rhombohedral AmFeS6Sr3 in R-3c, neutral V_Sr, Sr-rich by ML-r2SCAN+U -> formation energy 6.4 eV
cubic BaLuO6RbTe in F-43m, neutral V_O, O-rich by ML-r2SCAN -> formation energy 3.8 eV
Cu2HgAuSe4 in I-42m, neutral Cu vacancy, Cu-rich by ML-r2SCAN -> formation energy 1.1 eV
AsVO4 in I41/amd, neutral O vacancy, O-rich by ML-r2SCAN -> formation energy 2.8 eV
orthorhombic S3ScY in Cmc21, neutral V_S, S-rich by ML-HSE06+D3 -> formation energy 4.3 eV
trigonal O8SiSn3 in P3221, neutral V_Si, Si-rich by ML-r2SCAN -> formation energy 12.6 eV
orthorhombic Co3Cu3Ta4 in Ama2, neutral V_Co, Co-rich by ML-r2SCAN -> formation energy 1.8 eV
monoclinic As2Hg2PSb in P21, neutral V_P, P-rich by ML-r2SCAN -> formation energy 1.1 eV
tetragonal Al2MgSe4 in I-4, neutral V_Se, Se-rich by ML-r2SCAN+rVV10 -> formation energy 3.6 eV
hexagonal FeIn5Y3 in P-62m, neutral V_Fe, Fe-rich by ML-r2SCAN -> formation energy 0.2 eV
Y2Rh3Sn in R-3m, neutral Rh vacancy, Rh-rich by ML-r2SCAN -> formation energy 2.0 eV
AuCl3 in P21/c, neutral Cl vacancy, Cl-rich by ML-r2SCAN+rVV10 -> formation energy 1.4 eV
Ba16FeAsO18 in Fmmm, neutral Fe vacancy, Fe-rich by ML-r2SCAN -> formation energy 1.4 eV
tetragonal Sn2Te5Y5 in I4/mmm, neutral V_Sn, Sn-rich by ML-r2SCAN -> formation energy 1.1 eV
tetragonal Ir3Si5 in P-4n2, neutral V_Ir, Ir-rich by ML-r2SCAN -> formation energy 3.4 eV
monoclinic As2Ba3O16P4 in C2/c, neutral V_P, P-rich by ML-r2SCAN -> formation energy 10.5 eV